Machine-learning estimates, not calculations

Q: What does ML-estimated HSE06 give for the first-neighbour pair formed by Se substituting for Si and a single Al atom replacing Si in 4H-SiC in P63mc (remark: shallow levels aren't counted)?
A: The E(+1/0) − E_VBM is 2.35 eV.